Surrogate-model predictions

[ML-HSE06] zinc-blende GaAs, substitutional Al on the Ga site directly beside the Al-on-Ga substitution: complex binding energy with E_F at mid-gap = -0.04 eV
[surrogate HSE06] zircon, ZrSiO4, P_Si substitution beside substitutional Li on the Si sublattice: energy gain upon Li_Si(-3) + P_Si(-1) → Li_Si–P_Si(-4) = -0.41 eV
[surrogate HSE06] bixbyite In2O3, Ta_In-V_In pair: binding energy with pair and constituents neutral = 3.04 eV
[surrogate HSE06] monoclinic HfO2 (P21/c), interstitial K atom adjacent to one P atom in place of a host O atom: pair binding energy for a Fermi level at the host's own trapped hole's level = -1.06 eV
[ML-estimated HSE06] β-Si3N4 (P63/m), vacancy of Si next to interstitial Fe: complex binding energy, v_Si(-3) + Fe_i(+1) → v_Si–Fe_i(-2) = 4.83 eV
[ML-HSE06] monoclinic ZrO2 (P21/c), Al replacing a Zr atom next to a Na_i interstitial: stabilization energy of the pair in Al_Zr(-1) + Na_i(+1) → Al_Zr–Na_i(0) = 0.98 eV
[surrogate HSE06] w-AlN, As substituting for N directly beside substitutional P on the Al site: binding energy of the neutral pair = 1.3 eV
[estimated HSE06] wurtzite GaN, nearest-neighbor pair of tellurium replacing a nitrogen atom and tin replacing a gallium atom: binding energy of the pair in charge state +1 = -0.72 eV
[ML-estimated HSE06] zinc-blende GaP, Be_Ga-H_i complex: binding energy (positive if they attract) (Fermi level at the conduction band's bottom) = -0.24 eV
[ML-HSE06 hybrid DFT] low quartz (SiO2), Ga dopant on a Si site complexed with vanadium at an interstitial site: binding energy of the complex (Ga_{Si}^0 + vanadium_{i}^2+ -> (Ga_{Si}-vanadium_{i})^2+, positive means attraction) = 1.58 eV
[ML-estimated HSE06] 4H-SiC, complex of substitutional magnesium on the carbon sublattice and a Mn_i interstitial: binding energy (positive if they attract) (Fermi level at the conduction band's bottom) = 1.02 eV
[estimated HSE06] monoclinic Ga2O3, complex of Ga at a site normally held by O and Ta at a site normally held by Ga at nearest-neighbour separation: binding energy (positive if they attract) (Ga_O(-1) + Ta_Ga(+2) → Ga_O–Ta_Ga(+1)) = 1.66 eV
[estimated HSE06] rutile TiO2 (P42/mnm), one Ca atom in place of a host Ti atom immediately neighbouring a single Y atom replacing Ti: binding energy with pair and constituents neutral = 0.34 eV
[ML-estimated HSE06] zinc-blende CdTe, nearest-neighbor pair of Se on the Te site and Mo at a Cd site: reaction energy gain for Mo_Cd(+1) + Se_Te(0) → Mo_Cd–Se_Te(+1) = 0.12 eV
[ML-HSE06] diamond cubic Si (Fd-3m), interstitial Fe next to interstitial N: binding energy in the neutral charge state = 1.46 eV
[ML-estimated HSE06] hafnon, HfSiO4, one Ga atom in place of a host Si atom next to substitutional Si on the Hf site: binding energy (Fermi level at mid-gap) = 0.67 eV
[ML-HSE06] rutile GeO2, substitutional manganese on the germanium sublattice beside iron on the germanium site: binding energy (positive if they attract) (Fe_Ge(+1) + Mn_Ge(+1) → Fe_Ge–Mn_Ge(+2)) = 0.02 eV
[surrogate HSE06] crystalline InGaZnO4, with Ga and Zn ordered in rows, complex of Mg on the Ga sublattice and the Li_Zn substitutional defect at nearest-neighbour separation: defect-pair binding energy for Li_Zn(0) + Mg_Ga(-1) → Li_Zn–Mg_Ga(-1) = 0.11 eV
[surrogate HSE06] HfZrO4 (Pc), Ga on Zr's site next to Zn on Zr's site, an ordered alloy: reaction energy gain for Ga_Zr(+1) + Zn_Zr(+1) → Ga_Zr–Zn_Zr(+2) = 0.77 eV
[surrogate HSE06] tetragonal SrTiO3 (I4/mcm), P at a site normally held by Ti paired with the F_O substitutional defect at nearest-neighbour distance: pair binding energy for a Fermi level at the conduction band's bottom = 0.09 eV
[ML-estimated HSE06] α-Ge, complex of Ga in place of one Ge atom and Se in place of one Ge atom: binding energy (Fermi level at the conduction band's bottom) = 0.94 eV
[estimated HSE06] α-Al2O3, O monovacancy immediately neighbouring an interstitial Ni atom: complex binding energy for total charge +5 = -2.03 eV
[surrogate HSE06] In0.5Ga0.5As, with In and Ga in alternate (001) planes (the real alloy is mostly random), Y_In substitutional defect adjacent to a single Sb atom replacing In: binding energy for E_F pinned at the conduction band's bottom = -0.01 eV
[ML-HSE06] rutile SnO2 (P42/mnm), O on the Sn site beside Mg replacing a Sn atom: binding energy in the neutral charge state = 2.39 eV